Estimates for ideal, clean interfaces

Calculations on P4/mmm FeNi(001) on Pm-3m CuAu3(111) with surrogate r²SCAN+rVV10 yield a work of separation per unit area of 3.5 J/m2.